Estimates from a network trained on simulations for known or invented materials (not simulated directly):

Calculations on HgPb$_{3}$K$_{5}$I$_{12}$ (space group Pm) with ML-HSEsol yield an estimated energy band gap of 1.32 eV. With ML-r2SCAN+rVV10, we obtain for Ce$_{2}$SrSe$_{4}$ (space group I-42d) (T/K = 300) a lattice contribution to thermal conductivity in the isotopically pure limit of 1.49 W/m-K. Calculations on the (0001) surface plane of Ti$_{2}$SiC MAX phase with ML-RPBE yield an E$_{ad}$ of H using RPBE of -1.27 eV. With an ML model of the study of adsorption in HSE06 (starting from r2SCAN's structures), we obtain for the (0001) surface plane of SnMnS$_{3}$ (space group R-3) a ΔE$_{ads}$(OH) at the HSE06 level of 1.46 eV. With ML-r2SCAN meta-GGA, we obtain for AlPrBaO$_{4}$ (space group P2$_{1}$/c) (remark: 4f levels left out) an estimated energy band gap of 4.70 eV. With ML-r2SCAN meta-GGA, we obtain for nitrogen in copper at 800 K a free energy of grain boundary segregation of -0.57 eV. With ML-r2SCAN+rVV10 with HSE06 band edges, we obtain for WSi$_{2}$(110)/1L MoTe$_{2}$ (remark: this method failed a lab check) an n-type Schottky barrier height of 0.55 eV. Calculations on NbNaK$_{2}$O$_{4}$ (space group I-4) with ML-r2SCAN+U and HSE06 yield an ε(0) of 6.51. Calculations on the (0001) surface plane of RuBaLa$_{2}$O$_{6}$ (space group R-3) (from the bulk band edges) with ML-r2SCAN meta-GGA yield an ionization potential of 1.84 eV. Calculations on bilayer CuAlP2Se6 with ML-r2SCAN+rVV10 (remark: this method failed a lab check) yield a separation energy per unit area of 0.270 J/m^2. With ML-r2SCAN+rVV10, we obtain for an orthorhombic antiperovskite Sr$_{3}$SiO(100)/monoclinic Cu$_{2}$SnS$_{3}$(010) junction (remark: this method failed a lab check) a work of separation per unit area of 1.90 J/m^2. With ML-r2SCAN meta-GGA, we obtain for the (20-21) surface plane of ZnPt (space group P6$_{3}$/mmc) a vacuum work function of 4.70 eV.